Surrogate-model predictions for materials that may not exist (not simulated directly).

* Al(100) contact on LaOF(001): ML-r2SCAN+rVV10 with HSE06 band edges (remark: this method failed a lab check) Φ_Bn 2.45 eV
* Pbam Ru5Si3(010) on Pnma Sb2Se3(100): ML-r2SCAN+rVV10 with HSE06 band edges (remark: this method failed a lab check) Φ_Bn 0.65 eV
* LuMg(110) contact on ZnSnF₆(01-12), fit 2: ML-r2SCAN+rVV10 with HSE06 band edges (remark: this method failed a lab check) Φ_Bn 0.09 eV
* Cu(100) contact on SrS₂(100): ML-r2SCAN+rVV10 with HSE06 band edges (remark: this method failed a lab check) Φ_Bn 1.61 eV